crystal; functional; remark; static dielectric constant
Si0.56Mg0.44O0.764N0.531 glass; ML-DFT (r2SCAN); a learned potential made the glass; 9
amorphous In51Ge49; ML-DFT (r2SCAN); a learned potential made the glass; 26
(SiO2)0.75(SrO)0.25 glass; ML-DFT (r2SCAN); a learned potential made the glass; 6.4
C44Si37N11H8 glass (mass density 2.253 g cm⁻³); ML-DFT (r2SCAN); a learned potential made the glass; 9
Ti0.86B0.08Si0.06O1.354N0.404 glass; ML-DFT (r2SCAN); a learned potential made the glass; 28
(SiO2)0.718(Li2O)0.186(La2O3)0.096 glass; ML-DFT (r2SCAN); a learned potential made the glass; 8
Sn12Te34Se54 glass (at.%); ML-DFT (r2SCAN); a learned potential made the glass; 19
(In2O3)0.321(SnO2)0.329(ZnO)0.243(Al2O3)0.107 glass; ML-DFT (r2SCAN); a learned potential made the glass; 15
a-Si0.63Ba0.2P0.17O1.89; ML-DFT (r2SCAN); a learned potential made the glass; 6.2
(SiO2)0.851(Al2O3)0.08(P2O5)0.069 glass; ML-DFT (r2SCAN); a learned potential made the glass; 4.1
(ZnO)0.434(P2O5)0.205(ZrO2)0.277(SnO2)0.084 glass; ML-DFT (r2SCAN); a learned potential made the glass; 11
Si0.83Hf0.14B0.03O0.611N0.916 glass; ML-DFT (r2SCAN); a learned potential made the glass; 8
(SnO2)0.795(Ga2O3)0.205 glass; ML-DFT (r2SCAN); a learned potential made the glass; 14
Sn6Ge30Se37S27 glass (at.%); ML-DFT (r2SCAN); a learned potential made the glass; 11
Si0.46Al0.31Y0.23O1.579N0.101 glass; ML-DFT (r2SCAN); a learned potential made the glass; 8
(Y2O3)0.307(HfO2)0.418(TiO2)0.275 glass; ML-DFT (r2SCAN); a learned potential made the glass; 21
Al0.66Si0.34O0.888N0.521 glass; ML-DFT (r2SCAN); a learned potential made the glass; 8
(SnO2)0.9(ZnO)0.06(GeO2)0.04 glass; ML-DFT (r2SCAN); a learned potential made the glass; 15
(K2O)0.266(SiO2)0.329(HfO2)0.203(TiO2)0.203 glass; ML-DFT (r2SCAN); a learned potential made the glass; 9
amorphous Si43As57; ML-DFT (r2SCAN); a learned potential made the glass; 12
amorphous In51Sr22La21Zr6 oxide; ML-DFT (r2SCAN); a learned potential made the glass; 17
amorphous Al66Si28Hf6 oxynitride with 15% N; ML-DFT (r2SCAN); a learned potential made the glass; 8
Sn44Te25S31 glass (at.%); ML-DFT (r2SCAN); a learned potential made the glass; 35
(ZnO)0.467(In2O3)0.198(SiO2)0.335 glass; ML-DFT (r2SCAN); a learned potential made the glass; 11
Si0.94B0.06O0.067N1.269 glass; ML-DFT (r2SCAN); a learned potential made the glass; 8
Zn5Te85S10 glass (at.%); ML-DFT (r2SCAN); a learned potential made the glass; 35
Al0.51Ba0.27Si0.16Hf0.06O0.548N0.618 glass; ML-DFT (r2SCAN); a learned potential made the glass; 12
amorphous Mg72Ni15Nb13 oxide; ML-DFT (r2SCAN); a learned potential made the glass; 13
(ZrO2)0.65(SrO)0.35 glass; ML-DFT (r2SCAN); a learned potential made the glass; 19
a-Si0.65B0.25Al0.1O1.82; ML-DFT (r2SCAN); a learned potential made the glass; 3.9
Al0.53Si0.47O0.867N0.578 glass; ML-DFT (r2SCAN); a learned potential made the glass; 8
amorphous Ge22Cr10Te43Se25; ML-DFT (r2SCAN); a learned potential made the glass; 18